Machine-learning estimates, not calculations

Task: estimate the surrogate r2SCAN+rVV10 result for monoclinic CuAl (11-2) on a cubic Ta (100) substrate.
Answer: work of separation 3.9 J/m²

Task: estimate the surrogate r2SCAN+rVV10 result for orthorhombic SrSn (001) on a tetragonal WB (001) substrate.
Answer: work of separation 1.8 J/m²

Task: estimate the surrogate r2SCAN+rVV10 result for cubic Ni3Ge (111) on a rhombohedral PdCoO2 (0001) substrate.
Answer: work of separation 4.5 J/m²

Task: estimate the surrogate r2SCAN+rVV10 result for orthorhombic Cu2ZnSiS4 (010) on a cubic Rb2PtCl6 (111) substrate.
Answer: work of separation 0.4 J/m²

Q: What does surrogate r2SCAN+rVV10 give for cubic YZn (110) on a tetragonal Ta4N5 (001) substrate?
A: The work of separation is 2.5 J/m².

Q: What does surrogate r2SCAN+rVV10 give for Fd-3m YRh2(110) on Pbca ZnSb(100) (remark: this method failed a lab check: work of separation)?
A: The work of separation is 2.6 J/m².

Task: estimate the surrogate r2SCAN+rVV10 result for tetragonal CuMnAs (100) on an orthorhombic BaPd (010) substrate.
Answer: work of separation 1.3 J/m²

Task: estimate the surrogate r2SCAN+rVV10 result for rhombohedral PtCoO2 (0001) on an orthorhombic Co2Si (101) substrate.
Answer: work of separation 5.6 J/m²

Task: estimate the surrogate r2SCAN+rVV10 result for rhombohedral NiCl2 (0001) on a tetragonal CuInSe2 (101) substrate.
Answer: work of separation 0.2 J/m²

Task: estimate the surrogate r2SCAN+rVV10 result for monoclinic MoO2 (100) on a tetragonal TaO2 (100) substrate.
Answer: work of separation 3.3 J/m²

Q: What does surrogate r2SCAN+rVV10 give for R-3m HgIn(01-12) on Cmcm Gd3NbO7(010) (remark: this method failed a lab check: work of separation)?
A: The work of separation is 0.6 J/m².

Task: estimate the surrogate r2SCAN+rVV10 result for cubic Cu (110) on a cubic Ti2C (100) substrate.
Answer: work of separation 3.2 J/m²

Q: What does surrogate r2SCAN+rVV10 give for cubic SnTe (110) on an orthorhombic YAlO3 (001) substrate?
A: The work of separation is 0.6 J/m².

Task: estimate the surrogate r2SCAN+rVV10 result for hexagonal Mg (10-11) on a hexagonal ThNi2 (10-10) substrate.
Answer: work of separation 2.9 J/m²

Q: What does surrogate r2SCAN+rVV10 give for R3m NiS(11-20) on I-42d CuAlTe2(110) (remark: this method failed a lab check: work of separation)?
A: The work of separation is 0.7 J/m².

Task: estimate the surrogate r2SCAN+rVV10 result for trigonal Ti3O (0001) on an orthorhombic Ag2SO4 (001) substrate (remark: this method failed a lab check: work of separation).
Answer: work of separation 3.2 J/m²

Q: What does surrogate r2SCAN+rVV10 give for tetragonal BaNb7O9 (001) on a cubic GaP (110) substrate (remark: this method failed a lab check: work of separation)?
A: The work of separation is 0.7 J/m².

Q: What does surrogate r2SCAN+rVV10 give for a Sr (111) coating on Mo-terminated Mo3Si (001) (remark: this method has passed no lab check, and failed one on pairs that react)?
A: The work of separation is 1.9 J/m².

Task: estimate the surrogate r2SCAN+rVV10 result for trigonal Ti6O (0001) on a TiSi2 (010) (Cmcm) substrate.
Answer: work of separation 5 J/m²

Task: estimate the surrogate r2SCAN+rVV10 result for hexagonal Sr (10-11) on a hexagonal Os (0001) substrate.
Answer: work of separation 2.4 J/m²

Task: estimate the surrogate r2SCAN+rVV10 result for P21/c GeS2(001) on P63mc CdS(10-10).
Answer: work of separation 0.2 J/m²

Task: estimate the surrogate r2SCAN+rVV10 result for hexagonal NiAs (10-10) on a hexagonal InN (11-20) substrate (remark: this method failed a lab check: work of separation).
Answer: work of separation 1.5 J/m²

Q: What does surrogate r2SCAN+rVV10 give for cubic Pd (110) on a tetragonal PaAs2 (001) substrate?
A: The work of separation is 3.2 J/m².

Q: What does surrogate r2SCAN+rVV10 give for monoclinic MoO2 (010) on a cubic NaCl (100) substrate (remark: this method failed a lab check: work of separation)?
A: The work of separation is 0.3 J/m².